Estimated by a model fitted to DFT

| Compound | Symmetry | System | Method | Remark | Result |
|---|---|---|---|---|---|
| 4H-SiC | - | fluorine–sulfur complex (F$_\text{C}$–S$_\text{C}$) | ML-predicted HSE06 | shallow levels aren't counted | transition level above valence band (0/-1) 3.08 eV |
| monoclinic HfO$_2$ | - | potassium–tungsten complex (K$_\text{Hf}$–W$_\text{Hf}$) | ML-estimated HSE06 | shallow levels aren't counted | transition level above valence band (-1/-2) 3.62 eV |
| wurtzite BeO | P6$_3$mc | vacancy–potassium complex (Vac$_\text{O}$–K$_\text{i}$) | surrogate HSE06 | shallow levels aren't counted | transition level above valence band (+3/+1) 2.99 eV |
| HfZrO$_4$ | Pc | aluminum–indium complex (Al$_\text{Hf}$–In$_\text{Zr}$), chemically ordered alloy | ML-HSE06 | shallow levels aren't counted | transition level above valence band (0/-2) 1.44 eV |
| cubic Sc$_2$O$_3$ | Ia-3 | iron–scandium complex (Fe$_\text{i}$–Sc$_\text{i}$) | estimated HSE06 | shallow levels aren't counted | transition level above valence band (+3/+2) 3.91 eV |
| Si | - | calcium–lanthanum complex (Ca$_\text{Si}$–La$_\text{Si}$) | ML-estimated HSE06 | shallow levels aren't counted | transition level above valence band (+1/0) 0.59 eV |
| bixbyite Y$_2$O$_3$ | - | niobium–lithium complex (Nb$_\text{Y}$–Li$_\text{i}$) | surrogate HSE06 | shallow levels aren't counted | transition level above valence band (0/-1) 5.37 eV |
| AlN | - | titanium–sodium complex (Ti$_\text{Al}$–Na$_\text{i}$) | ML-predicted HSE06 | shallow levels aren't counted | transition level above valence band (+1/0) 4.11 eV |
| h-BN | P6$_3$/mmc | beryllium–zirconium complex (Be$_\text{B}$–Zr$_\text{B}$) | ML-estimated HSE06 | shallow levels aren't counted | transition level above valence band (0/-1) 4.64 eV |
| Ge | - | gold–indium complex (Au$_\text{Ge}$–In$_\text{Ge}$) | estimated HSE06 | shallow levels aren't counted | transition level above valence band (0/-1) 0.16 eV |
| alpha-Al$_2$O$_3$ | - | chlorine–oxygen complex (Cl$_\text{i}$–O$_\text{i}$) | ML-predicted HSE06 | shallow levels aren't counted | transition level above valence band (0/-1) 3.91 eV |
| GaAs | - | boron–chlorine complex (B$_\text{Ga}$–Cl$_\text{As}$) | ML-HSE06 | shallow levels aren't counted | transition level above valence band (+2/0) 0.87 eV |